Surrogate-model predictions

{"compound": "Nb₃Sn (110) (Pm3̄n) with a V₂B₃ (010) (Cmcm) overlayer", "method": "ML-r2SCAN+rVV10", "work of separation [J/m²]": 5.12}
{"compound": "InS (010) (Pnnm) with a Tc (0001) (P6₃/mmc) overlayer", "method": "ML-r2SCAN+rVV10", "remark": "this method failed a lab check: work of separation", "work of separation [J/m²]": 2.94}
{"compound": "RuAl₂ (111) (Fddd) with an InGaP₂ (112) (P4̄m2) [zincblende (110)] overlayer", "method": "ML-r2SCAN+rVV10", "work of separation [J/m²]": 1.72}
{"compound": "HoMg (110) (Pm3̄m) with a MoSi₂ (001) (I4/mmm) overlayer", "method": "ML-r2SCAN+rVV10", "work of separation [J/m²]": 3.22}
{"compound": "MoC (101̄0) with a Ce (001) overlayer", "method": "ML-r2SCAN+rVV10", "remark": "this method has passed no lab check, and failed one on pairs that react", "work of separation [J/m²]": 4.19}
{"compound": "Nb(110) on LaAlO3(11−20) (rhombohedral perovskite structure)", "method": "ML-r2SCAN+rVV10", "remark": "this method failed a lab check: a work of adhesion's change between two substrates", "work of separation [J/m²]": 1.96}
{"compound": "P42/mmc PtS(001) on Fm-3m Rb2SnCl6(100)", "method": "ML-r2SCAN+rVV10", "work of separation [J/m²]": 0.28}
{"compound": "PtS (101) (P4₂/mmc) with a TaN (100) (Fm3̄m) overlayer", "method": "ML-r2SCAN+rVV10", "remark": "this method failed a lab check: work of separation", "work of separation [J/m²]": 2.23}
{"compound": "P4/mbm Mo3B2(110) on F-43m CuI(110)", "method": "ML-r2SCAN+rVV10", "remark": "this method failed a lab check: work of separation", "work of separation [J/m²]": 1.83}
{"compound": "Ti₃Se₄ (101̄0) (P6₃/m) with a NiMnSb (111) (F4̄3m) overlayer", "method": "ML-r2SCAN+rVV10", "work of separation [J/m²]": 1.69}
{"compound": "CuSbS₂ (001) (Pnma) with a BaNb₂O₆ (001) (C222₁) overlayer", "method": "ML-r2SCAN+rVV10", "work of separation [J/m²]": 0.88}
{"compound": "Al (111) (Fm3̄m) with a Pt₂Ge₃ (100) (Pnma) overlayer", "method": "ML-r2SCAN+rVV10", "work of separation [J/m²]": 2.66}
{"compound": "TiAl (110) (P4/mmm) with a CoSi₂ (110) (Fm3̄m) overlayer", "method": "ML-r2SCAN+rVV10", "work of separation [J/m²]": 3.48}
{"compound": "Fm-3m LaTe(100) on P63/mmc Ru(0001)", "method": "ML-r2SCAN+rVV10", "work of separation [J/m²]": 2.31}
{"compound": "Nb₂C (011̄2) with a Fe (110) overlayer", "method": "ML-r2SCAN+rVV10", "remark": "this method has passed no lab check, and failed one on pairs that react", "work of separation [J/m²]": 3.74}
{"compound": "C (111) (Fd3̄m) with a HfRu (111) (Pm3̄m) overlayer", "method": "ML-r2SCAN+rVV10", "remark": "this method failed a lab check: work of separation", "work of separation [J/m²]": 6.29}
{"compound": "Co₂MnSi (110) (Fm3̄m) with a MgPd (110) (Pm3̄m) overlayer", "method": "ML-r2SCAN+rVV10", "work of separation [J/m²]": 3.2}
{"compound": "C2/m Ga4GeO8(20-1) on R-3m Ba2PCl(01-12)", "method": "ML-r2SCAN+rVV10", "work of separation [J/m²]": 0.79}
{"compound": "Sc-terminated ScB₂ (112̄1) with a Ni (001) overlayer", "method": "ML-r2SCAN+rVV10", "remark": "this method has passed no lab check, and failed one on pairs that react", "work of separation [J/m²]": 3.9}
{"compound": "Ge (100) (Fd3̄m) with an IrGe (011) (Pnma) overlayer", "method": "ML-r2SCAN+rVV10", "remark": "this method failed a lab check: work of separation", "work of separation [J/m²]": 1.99}
{"compound": "AuSn (101̄0) (P6₃/mmc) with a Ni₂Ge (101) (Pnma) overlayer", "method": "ML-r2SCAN+rVV10", "work of separation [J/m²]": 1.94}
{"compound": "BaMgF₄ (010) (Cmc2₁) with a RuAl₂ (001) (Fddd) overlayer", "method": "ML-r2SCAN+rVV10", "work of separation [J/m²]": 0.48}
{"compound": "ZrRh₃ (100) (Pm3̄m) with a Ta₂B (101) (I4/mcm) overlayer", "method": "ML-r2SCAN+rVV10", "work of separation [J/m²]": 5.39}
{"compound": "BaMoO₄ (101) (I4₁/a) with a Rh (110) (Fm3̄m) overlayer", "method": "ML-r2SCAN+rVV10", "remark": "this method failed a lab check: work of separation", "work of separation [J/m²]": 0.89}
{"compound": "InP (111)B (F4̄3m) with a Ti₂GaC (0001) (P6₃/mmc) overlayer", "method": "ML-r2SCAN+rVV10", "remark": "this method failed a lab check: work of separation", "work of separation [J/m²]": 3.84}
{"compound": "Sr₃BiN (110) (Pm3̄m) with a ZrB₂ (101̄1) (P6/mmm) overlayer", "method": "ML-r2SCAN+rVV10", "remark": "this method failed a lab check: work of separation", "work of separation [J/m²]": 1.04}
{"compound": "Fm-3m HfC(100) on Cmcm TiSi2(010)", "method": "ML-r2SCAN+rVV10", "work of separation [J/m²]": 2.7}
{"compound": "I4/mmm Sr4P2O(101) on Fm-3m MgO(100)", "method": "ML-r2SCAN+rVV10", "work of separation [J/m²]": 0.49}
{"compound": "LuRh₂ (100) (Fd3̄m) with a Sr₃SnO (100) (Pm3̄m) overlayer", "method": "ML-r2SCAN+rVV10", "work of separation [J/m²]": 2.66}
{"compound": "Sr₃BiN (110) (Pm3̄m) with a LiZn (110) (Fd3̄m) overlayer", "method": "ML-r2SCAN+rVV10", "remark": "this method failed a lab check: work of separation", "work of separation [J/m²]": 0.94}
{"compound": "VC (110) with an Ir (111) overlayer", "method": "ML-r2SCAN+rVV10", "remark": "this method has passed no lab check, and failed one on pairs that react", "work of separation [J/m²]": 5.15}
{"compound": "Al (111) (Fm3̄m) with a NbAu₂ (101̄1) (P6/mmm) overlayer", "method": "ML-r2SCAN+rVV10", "work of separation [J/m²]": 2.93}